AgGa6Al7Mg2Pr [P-4, No. 81]
functional: ML-DFT (r2SCAN)
Drude plasma frequency: 4.5 eV

amorphous Se-Sb-W (21 at.% Sb and 10 at.% W, balance Se)
functional: ML-r2SCAN+rVV10
remark: a learned potential made the glass
formation energy: -0.2 eV atom⁻¹

AsSrO3 [P2_1/m, No. 11]
functional: ML-HSE06, on the structure from r2SCAN+U
ion-clamped dielectric constant from the HSE06 hybrid functional: 3.0

ZnCu2Ca2O2Se2 [Pc, No. 7]
functional: ML-DFT (r2SCAN)
predicted band-gap energy: 1.3 eV

AuCrGeS3 [Cmcm]
functional: ML-DFT (r2SCAN)
effective mass of electrons: 1.2 m_0

β-(Al0.625Ga0.375)2O3/β-Al0.5In0.25Ga1.25O3 heterojunction, (010) orientation, at the in-plane lattice constant of β-Al0.25In0.5Ga1.25O3
functional: an ML model of a dielectric-dependent hybrid + spin-orbit coupling
remark: this method failed a lab check
VBM of β-Al1.25Ga0.75O3 relative to β-Al0.5In0.25Ga1.25O3: -0.1 eV

amorphous Sb61Sc34Mg5 oxide
functional: an ML model of a learned potential
volumetric mass density: 4.3 g/cm³

β-Al0.75In0.25GaO3/β-Al1.25In0.25Ga0.5O3 on β-In0.25Ga1.75O3(001)
functional: an ML model of a dielectric-dependent hybrid + spin-orbit coupling
remark: this method failed a lab check
CBM of β-Al1.25In0.25Ga0.5O3 relative to β-Al0.75In0.25GaO3: 0.2 eV

AlScBa2S5 [Cmc2_1, No. 36]
functional: ML-hybrid DFT (HSE06)
predicted band-gap energy: 2.9 eV

OsMoReNaC7 [Fm-3m, No. 225]
functional: ML-r2SCAN, quasi-harmonic to first order
direction-averaged linear expansion coefficient αL(300 K) computed with the r2SCAN functional: 5 ppm/K

Tl2MnS3 [P6_3/mmc, No. 194], paired S-on-Mn and Mn-on-S antisites, charge: 0
functional: ML-DFT (r2SCAN)
close anti-site pair energy: 3.2 eV

HfZrNi2 [Pmc21]
functional: ML-DFT (r2SCAN)
Drude plasma frequency: 3.0 eV

Yb3Ge5/H-terminated diamond(111) interface
functional: ML-r2SCAN with HSE06 band edges
remark: this method failed a lab check
Ec − EF at the interface: 4.0 eV

amorphous germanium indium gallium tin oxide (Ge0.39In0.32Ga0.19Sn0.1O1.745)
functional: ML-DFT (r2SCAN)
remark: a learned potential made the glass
DC dielectric constant: 12

crystalline TaGa on amorphous ZrO2 with 2 O/nm² between them
functional: ML-DFT (r2SCAN)
remark: a learned potential made the glass; this method failed a lab check
effective work function (EWF): 4.0 eV

V2H on AlGaAs2(001)
functional: ML-DFT (r2SCAN)
specific interface energy γi: 0.9 J m-2